crystal & symmetry & system & theory & remark & result \\
\hline
Cu(As) alloy at 400 K & - & - & ML-r²SCAN & - & ΔG$_{seg}$ (bulk → GB) -0.64 eV \\
Y3Si3Se4 & P42/n & - & ML-r2SCAN+D4 & - & ΔH$_{f}$ -1.35 eV atom⁻¹ \\
CaIn3 & P63/mmc & neutral In vacancy, In-rich & ML-r²SCAN & - & E$_{f}$ 0.56 eV \\
K$_{3}$P(10$\bar{1}$0)/GeSe(100) heterojunction, fit 2 & - & - & ML-r2SCAN+rVV10 with HSE06 band edges & - & valence-band edge of K$_{3}$P above that of GeSe 0.67 eV \\
HfSe$_{3}$(001)/InP(111)B & - & - & ML-r2SCAN+rVV10 & this method failed a lab check & interfacial work of separation 0.40 J/m^2 \\
(001)-oriented Mg$_{3}$ZrNi$_{4}$ surface & #123 & - & ML-r²SCAN & - & surface energy σ 1.40 J/m^2 \\
Ca$_{5}$Tb$_{4}$Ge$_{10}$ & #38 & - & ML-r²SCAN & - & bulk modulus B$_{0}$ 63 GPa \\
amorphous Al$_{2}$O$_{3}$–IrSb interface, interfacial oxygen 4.5 nm⁻² & - & - & ML-r²SCAN & a learned potential made the glass & unrelaxed work of adhesion 1.59 J/m^2 \\
Be5Sb8Mo5 & Fm-3m & (100) surface & ML-r²SCAN & - & surface energy σ 0.63 J/m^2 \\
(001)-oriented KPtGa$_{2}$ surface & #14 & - & ML-r2SCAN+rVV10 & - & electron work function 2.99 eV \\
melt-quenched amorphous phosphorus titanium oxide (Ti/(P+Ti) = 0.19) & - & - & ML-r2SCAN+rVV10 & a learned potential made the glass & ΔE$_{f}$ -2.42 eV atom⁻¹ \\
SrAl$_{2}$O(PO$_{4}$)$_{2}$ & #76 & for T = 300 K & ML-r2SCAN+U & - & κ$_{L}$ (isotopically pure) 1.37 W/m·K \\
ScTe & #225 & - & ML-r2SCAN+rVV10, quasi-harmonic to first order & - & r²SCAN orientation-averaged coefficient of linear thermal expansion at room temperature 16.2 ×10⁻⁶ K⁻¹ \\
Zn3B7O13Cl & R3c & - & ML-r2SCAN+U and HSE06 & - & static dielectric constant κ 7.2 \\
melt-quenched amorphous Ge–Sb–Se (41 at.% Ge, 41 at.% Sb and 18 at.% Se) & - & - & ML-r2SCAN+rVV10 & a learned potential made the glass & elastic modulus (E) 40.5 GPa \\
(110)-oriented Cs$_{2}$CdTe$_{2}$ surface & #72 & - & ML-r²SCAN & - & surface energy σ 0.15 J/m^2 \\
(111)-oriented Pt$_{2}$GaAg surface & #123 & - & ML-RPBE & - & E$_{ads}$ of OOH (RPBE) 3.80 eV \\
CaPt$_{6}$SiY$_{3}$ & #187 & - & ML-r²SCAN & - & estimated band gap E$_{g}$ 0.00 eV \\
Ga$_{4}$Sb$_{3}$Se$_{4}$ & #149 & - & ML-r²SCAN & - & electron effective mass 0.268 m₀ \\
Sr$_{6}$AgPdAu$_{6}$ & #143 & - & ML-r²SCAN & - & room-temperature resistivity 28.5 uOhm cm \\
Ba4V2Sb2P3 & Pm-3m & - & ML-r2SCAN+rVV10 & - & Drude plasma energy ħΩ_p 1.79 eV \\
Na$_{3}$In$_{2}$Sb$_{3}$ & #63 & - & ML-r2SCAN+rVV10 & - & shear modulus of elasticity 12.8 GPa \\
ordered Cs$_{0.5}$Na$_{0.5}$Sn$_{0.5}$Si$_{2.5}$As$_{3}$ & #11 & - & ML-r²SCAN & - & electron effective mass 0.53 m₀ \\
Ca2Cu3ZnAl4 & P-4m2 & - & ML-r²SCAN & - & shear modulus of elasticity 31.9 GPa \\